Approximate values: calculated results with some random noise added.

For reference, the approximate r2SCAN 2D migration barrier in the (0 0 1) plane for In interstitial migration in hexagonal BN (+1 charge state) is about 0.26 eV.
For an Al dopant on a Si site paired with an interstitial Cu atom (Al_Si–Cu_i) in alpha-quartz SiO2 (P3_221), the approximate HSE06 metastable charge-state transition level (0/−) under the CBM is about 0.63 eV.
Question: For GaSb/InAs on InAs(110), what is the valence-band offset (GaSb minus InAs) in approximate HSE06 with spin–orbit coupling? Answer: about 0.82 eV.
With the approximate HSE06 functional, the shift in band alignment of Al0.5Ga0.5As with respect to GaAs for the B-on-Al or B-on-Ga substitutional defect at the interface of Al0.5Ga0.5As on (001) GaAs (1.56×10¹⁴ cm⁻²) works out to about 0.00 eV.
The value we adopt for the approximate r2SCAN three-dimensional migration energy of V_O-mediated C_O diffusion in rock-salt MgO (neutral, unpaired electrons: 2) (remark: If the spin changes on the way, to 0 unpaired electrons, the barrier in r2SCAN could be as low as 3.45 eV; If the spin changes on the way, to 0 unpaired electrons, the barrier in HSE06 could be as low as 3.22 eV) is 4.41 eV.
System: a Mg dopant on an Al site paired with a N dopant on an O site (MgAl–NO) in alpha-Al2O3 (R-3c); functional: approximate HSE06; complex binding energy for neutral defects (positive = bound): about 1.00 eV.
